## BaMg2N2 (space group I4/mcm)
ML-DFT (r2SCAN) results
electron polaron effective mass: 0.58 mₑ

## Cd3IrO6 (space group P2/c)
ML-DFT (r2SCAN) results
electron polaron effective mass: 2.58 mₑ

## MgIn2Te2S2 (space group C2)
ML-r2SCAN+rVV10 and r2SCAN results
electron polaron effective mass: 0.230 mₑ

## Cd2LaAlSe5 (space group Cmc21)
ML-r2SCAN+rVV10 and r2SCAN results
electron polaron effective mass: 0.270 mₑ

## SrGaO(BO3) (space group Ccc2)
ML-DFT (r2SCAN) results
electron polaron effective mass: 0.86 mₑ

## ErLa2O4Cl (space group P4/mmm)
ML-DFT (r2SCAN) results
electron polaron effective mass: 1.40 mₑ

## SbOBr2 (space group C2/m)
ML-r2SCAN+rVV10 and r2SCAN results
electron polaron effective mass: 1.06 mₑ

## InPa3O9 (space group P2_1)
ML-DFT (r2SCAN) results
electron polaron effective mass: 14.0 mₑ